Nb₂₀Mo₂Ir₃Rh₂W₃ (#164) was studied in ML-r²SCAN, where its shear-wave speed c_s equals 2.95 km/s.